# Properties predicted by machine learning for materials that may not exist

With ML-r²SCAN+rVV10, we obtain for Be₂GaPN₄ (space group I4̄2m) a shear modulus G of 175 GPa.

With ML-r²SCAN+rVV10, we obtain for the (011) facet of scandium aluminum carbide ScAl₃C₃ (space group Pnma) a surface energy per unit area of 2.22 J/m^2.

Calculations on the (101̄) facet of rubidium magnesium thorium selenide Rb₂MgThSe₄ (space group P2/m) with ML-r²SCAN+rVV10 yield an ionization energy of 4.63 eV.

With ML-HSE06 hybrid DFT, we obtain for BaZn₂(AsO₄)₂ (space group P2₁/c) an ε_inf of 2.76.

Calculations on the rubidium zinc aluminum arsenide RbZnAlAs₂ (space group P2₁) with ML-r²SCAN+rVV10 yield an electron band mass of 0.29 m_0.

Calculations on Pb₂Cu₃O₄F₂ (space group I4/mmm) with ML-r2SCAN meta-GGA yield a ΔEf of -1.27 eV atom⁻¹.

With ML-r²SCAN+rVV10 with HSE06 band edges, we obtain for aluminum fluoride (011̄2)/monoclinic HZO (001) [ferroelectric hafnia (100)] a ΔEv (AlF₃ relative to HfZrO₄) of -3.02 eV.

Calculations on SiGeSbAs (space group R3̄) with ML-r²SCAN+rVV10 yield a predicted band gap of 0.46 eV.

With an ML model of a dielectric-dependent hybrid with spin–orbit coupling, we obtain for the BiIn₀.₇₅Lu₀.₂₅O₃/La₀.₅Bi₀.₅Al₀.₂₅Sc₀.₇₅O₃ heterojunction (substrate: KNbO₃(001)) (remark: this method failed a lab check) a ΔEc (La₀.₅Bi₀.₅Al₀.₂₅Sc₀.₇₅O₃ relative to BiIn₀.₇₅Lu₀.₂₅O₃) of 0.00 eV.

With ML-r2SCAN meta-GGA, we obtain for Nb6Al2C (space group Fm-3m) a ΔEf of -0.30 eV atom⁻¹.

With ML-r²SCAN+rVV10, we obtain for an aluminum (110) contact to WSSe monolayer (Se side down) a Wad (unrelaxed) of 0.48 J/m^2.

Calculations on zinc gallium silicon indium oxide glass (Zn₀.₄₉Ga₀.₂₈Si₀.₁₂In₀.₁₁O₁.₃₁₅) with ML-r2SCAN meta-GGA (remark: a learned potential made the glass) yield a zero-frequency dielectric constant of 11.5.